Estimated by a model fitted to DFT

Compound	Space group	Case	Functional	Result
ordered Hf₀.₅Zr₀.₅O₂	Pc	bromine-calcium pair (BrO–CaZr), ordered arrangement of the alloy atoms	ML-predicted HSE06	binding energy (positive if they attract) (Fermi level at mid-gap) 0.71 eV
m-hafnium dioxide	-	yttrium-vacancy pair (YHf–VHf)	ML-estimated HSE06	binding energy (positive if they attract) (Y_Hf(-1) + v_Hf(+1) → Y_Hf–v_Hf(0)) 0.67 eV
h-boron nitride	P6₃/mmc	fluorine-chromium pair (F_N–Crᵢ)	surrogate HSE06	binding energy (positive if they attract) (F_N(-1) + Cr_i(-1) → F_N–Cr_i(-2)) 3.37 eV
alpha-Al2O3	R-3c	C on Al's site next to Te on O's site	ML-estimated HSE06	binding energy (positive if they attract) (C_Al(-1) + Te_O(0) → C_Al–Te_O(-1)) 2.34 eV
zinc-blende Si₀.₅Ge₀.₅	-	aluminum-aluminum pair (AlGe–AlGe), ordered arrangement of the alloy atoms	ML-predicted HSE06	binding energy (positive if they attract) (Fermi level at the valence band's top) -0.01 eV
antiferrodistortive strontium titanium oxide	-	nitrogen-tin pair (NO–SnSr)	surrogate HSE06	binding energy (positive if they attract) (N_O(+4) + Sn_Sr(+2) → N_O–Sn_Sr(+6)) 0.37 eV
alpha-quartz silicon dioxide	-	beryllium-copper pair (BeSi–CuSi)	ML-HSE06	binding energy (positive if they attract) (Be_Si(-2) + Cu_Si(-3) → Be_Si–Cu_Si(-5)) -2.95 eV
ZnO (zinc(II) oxide)	-	calcium-nitrogen pair (CaZn–NO)	estimated HSE06	binding energy (positive if they attract) (Ca_Zn(0) + N_O(0) → Ca_Zn–N_O(0)) 0.08 eV
2H-molybdenum(IV) sulfide	P6₃/mmc	calcium-fluorine pair (CaMo–FS)	surrogate HSE06	binding energy (positive if they attract) (Ca_Mo(-2) + F_S(+1) → Ca_Mo–F_S(-1)) 2.15 eV
4H-carborundum	-	sulfur-selenium pair (SSi–SeC)	ML-predicted HSE06	binding energy (positive if they attract) (S_Si(0) + Se_C(0) → S_Si–Se_C(0)) 1.68 eV
bixbyite In2O3	Ia-3	As on In's site next to interstitial H	surrogate HSE06	binding energy (positive if they attract) (Fermi level at mid-gap) -0.25 eV
GaAs (gallium(III) arsenide)	-	tellurium-titanium pair (TeAs–TiGa)	ML-predicted HSE06	binding energy (positive if they attract) (between neutral defects) 0.15 eV